Calculated results with some random noise added

- monoclinic HfO2, Lu_Hf-V_O pair: approximate HSE06 energy gain upon Lu_Hf(-1) + v_O(+2) → Lu_Hf–v_O(+1) 0.92 eV
- zincite (ZnO), interstitial H with a single Na atom replacing Zn as its nearest neighbour: approximate HSE06 (remark: a level of Na_Zn may be missing) binding energy of the pair in charge state 0 0.37 eV